Within ML-r2SCAN+rVV10 with HSE06 band edges, a Zn-on-Al antisite defect in orthorhombic ZnAlAsSe [No. 31] (remark: further charges may be stable) is found to have a (0/+) donor level above the valence band of 0.04 eV.
tetragonal Ca$_2$PtAu$_3$Sn$_4$ [No. 115] was studied in ML-r2SCAN meta-GGA, where its bulk modulus equals 79 GPa.
Within ML-HSE06 + spin-orbit coupling, Al$_{0.125}$Ga$_{0.875}$As$_{0.375}$Sb$_{0.625}$/In$_{0.125}$Al$_{0.75}$Ga$_{0.125}$As$_{0.125}$Sb$_{0.875}$ on InAs(001) (remark: this method failed a lab check) is found to have a valence band offset of Al$_{0.125}$Ga$_{0.875}$As$_{0.375}$Sb$_{0.625}$ with respect to In$_{0.125}$Al$_{0.75}$Ga$_{0.125}$As$_{0.125}$Sb$_{0.875}$ of 0.22 eV.
rhombohedral Zr$_4$Sc$_4$Te$_2$As$_7$ [No. 160] was studied in ML-r2SCAN meta-GGA, where its heat of formation equals -1.39 eV atom⁻¹.
Ta$_4$Ir$_6$Dy [P6/mmm] was studied in ML-r2SCAN meta-GGA, where its G-modulus equals 107 GPa.
the ZrSiTe/1L ZrS$_2$ junction was studied in ML-r2SCAN+rVV10 with HSE06 band edges (remark: this method failed a lab check), where its Schottky barrier Φ$_n$ equals 0.29 eV.
tetragonal Sr$_2$LaPd [No. 129] was studied in ML-r2SCAN meta-GGA, where its heat of formation equals -0.39 eV atom⁻¹.
orthorhombic Ca$_2$RhPtP$_2$ [No. 26] was studied in ML-r2SCAN meta-GGA, where its Drude plasma frequency equals 2.62 eV.